Output of a DFT surrogate for materials that may not exist

## Fm-3m BaTe(100)/P4₂/mnm MgF₂(100) heterointerface, coincidence cell 2
ML-r2SCAN+rVV10 with HSE06 band edges results
ΔEv (BaTe relative to MgF₂): 6.0 eV

## Fm-3m MgSe(100)/Imma Zn₂SnO₄(101) [spinel (111)] heterointerface
ML-r2SCAN+rVV10 with HSE06 band edges results
ΔEv (MgSe relative to Zn₂SnO₄): 1.7 eV

## Fm-3m MgS(100)/Cmcm Ta₃N₅(001) heterointerface
ML-r2SCAN+rVV10 with HSE06 band edges results
ΔEv (MgS relative to Ta₃N₅): -0.3 eV

## P-4m2 CdZnTe₂(001) [zincblende (100)]/Fm-3m HoN(100) heterointerface
ML-r2SCAN+rVV10 with HSE06 band edges results
remark: 4f levels left out
ΔEv (CdZnTe₂ relative to HoN): 0.2 eV

## Pna2₁ MgSiN₂(100)/R-3m Sb₂Te₃(0001) heterointerface
ML-r2SCAN+rVV10 with HSE06 band edges results
ΔEv (MgSiN₂ relative to Sb₂Te₃): -1.5 eV

## Pnma MoO₃(100)/F-43m GaN(110) heterointerface, coincidence cell 4
ML-r2SCAN+rVV10 with HSE06 band edges results
ΔEv (MoO₃ relative to GaN): -2.1 eV

## F-43m AlAs(100)/R3c Ag₃AsSe₃(11-20) heterointerface
ML-r2SCAN+rVV10 with HSE06 band edges results
ΔEv (AlAs relative to Ag₃AsSe₃): -0.4 eV

## P-3m1 CaZn₂As₂(0001)/Pmc2₁ AlInN₂(010) [wurtzite (10-10)] heterointerface
ML-r2SCAN+rVV10 with HSE06 band edges results
ΔEv (CaZn₂As₂ relative to AlInN₂): 1.6 eV

## P-3m1 Ge₂Sb₂Te₅(0001)/R-3m LaSb₅O₁₂(10-11) heterointerface, coincidence cell 2
ML-r2SCAN+rVV10 with HSE06 band edges results
ΔEv (Ge₂Sb₂Te₅ relative to LaSb₅O₁₂): 2.5 eV

## Fm-3m LiBr(100) on R-3m CuInO2(01-12)
ML-r2SCAN+rVV10 with HSE06 band edges results
ΔEv (LiBr relative to CuInO₂): -1.3 eV

## P4₂/mnm SnO₂(100)/Fd-3m Bi₂Sn₂O₇(110) heterointerface
ML-r2SCAN+rVV10 with HSE06 band edges results
ΔEv (SnO₂ relative to Bi₂Sn₂O₇): -1.0 eV

## Cc Cu₂SiSe₃(010)/F-43m BAs(110) heterointerface
ML-r2SCAN+rVV10 with HSE06 band edges results
ΔEv (Cu₂SiSe₃ relative to BAs): -0.3 eV

## P4₂/mnm MnO₂(110)/P4mm PbTiO₃(100) heterointerface
ML-r2SCAN+rVV10 with HSE06 band edges results
ΔEv (MnO₂ relative to PbTiO₃): -0.8 eV

## R-3m Bi₂Te₂Se(0001)/Fm-3m SrCl₂(110) heterointerface
ML-r2SCAN+rVV10 with HSE06 band edges results
ΔEv (Bi₂Te₂Se relative to SrCl₂): 2.0 eV

## Pnma MoO₃(100)/R-3m KPrTe₂(0001) heterointerface
ML-r2SCAN+rVV10 with HSE06 band edges results
remark: 4f levels left out
ΔEv (MoO₃ relative to KPrTe₂): -3.0 eV

## Pbcn CaB2O4(001) on F-43m BAs(110)
ML-r2SCAN+rVV10 with HSE06 band edges results
ΔEv (CaB₂O₄ relative to BAs): -3.5 eV

## F-43m InAs(110) on P31c Si3N4(10-10)
ML-r2SCAN+rVV10 with HSE06 band edges results
ΔEv (InAs relative to Si₃N₄): 1.4 eV

## C2/c LuNbO₄(110)/P6₃/mmc WS₂(0001) heterointerface
ML-r2SCAN+rVV10 with HSE06 band edges results
ΔEv (LuNbO₄ relative to WS₂): -1.0 eV

## Fm-3m KF(100)/Pmn2₁ Cu₂HgSiS₄(110) heterointerface
ML-r2SCAN+rVV10 with HSE06 band edges results
ΔEv (KF relative to Cu₂HgSiS₄): -3.4 eV

## P6₃/mmc ScAl₃C₃(0001)/Pm-3m BaZrO₃(110) heterointerface
ML-r2SCAN+rVV10 with HSE06 band edges results
ΔEv (ScAl₃C₃ relative to BaZrO₃): 4.0 eV

## Pnma MoO₃(100)/Pnma YAlO₃(100) heterointerface, coincidence cell 2
ML-r2SCAN+rVV10 with HSE06 band edges results
ΔEv (MoO₃ relative to YAlO₃): -1.4 eV

## Ibam Ba2ZnBi2(110) on C2/m MgMoO4(110)
ML-r2SCAN+rVV10 with HSE06 band edges results
ΔEv (Ba₂ZnBi₂ relative to MgMoO₄): 4.8 eV

## Cmc2₁ Ag₂GeS₃(110)/Pm-3m CsPbF₃(100) heterointerface
ML-r2SCAN+rVV10 with HSE06 band edges results
ΔEv (Ag₂GeS₃ relative to CsPbF₃): -0.4 eV

## Fm-3m MgO(100)/P4/nmm Bi₂OS₂(001) heterointerface
ML-r2SCAN+rVV10 with HSE06 band edges results
ΔEv (MgO relative to Bi₂OS₂): -1.1 eV

## P-3m1 MgBr₂(0001)/R-3m CuRhO₂(10-14) heterointerface
ML-r2SCAN+rVV10 with HSE06 band edges results
ΔEv (MgBr₂ relative to CuRhO₂): -2.4 eV

## Pm-3m Rb₃AuO(110)/P6₃cm YInO₃(10-10) heterointerface
ML-r2SCAN+rVV10 with HSE06 band edges results
ΔEv (Rb₃AuO relative to YInO₃): 1.8 eV

## P-43m Cu₃TaSe₄(110)/P3₂21 SiO₂(01-11) heterointerface
ML-r2SCAN+rVV10 with HSE06 band edges results
ΔEv (Cu₃TaSe₄ relative to SiO₂): 3.8 eV

## Pnnm OsAs₂(010)/Cc BiScO₃(010) heterointerface
ML-r2SCAN+rVV10 with HSE06 band edges results
ΔEv (OsAs₂ relative to BiScO₃): 1.7 eV

## F-43m CdSe(110)/Pnma GeSe(100) heterointerface
ML-r2SCAN+rVV10 with HSE06 band edges results
ΔEv (CdSe relative to GeSe): -1.0 eV

## Pnnm CaCl₂(100)/I4/m Ba₂CaWO₆(110) heterointerface
ML-r2SCAN+rVV10 with HSE06 band edges results
ΔEv (CaCl₂ relative to Ba₂CaWO₆): -0.3 eV

## P6₃/mmc ScAl₃C₃(0001)/Cmce BaSiN₂(010) heterointerface, coincidence cell 2
ML-r2SCAN+rVV10 with HSE06 band edges results
ΔEv (ScAl₃C₃ relative to BaSiN₂): 2.1 eV

## R-3m NaScO₂(0001)/R-3c GaF₃(01-12) heterointerface
ML-r2SCAN+rVV10 with HSE06 band edges results
ΔEv (NaScO₂ relative to GaF₃): 6.2 eV